* Sb2O2(TeO3) in Aem2: ML-r2SCAN+rVV10 ΘD from the first moment of the phonon DOS 590 K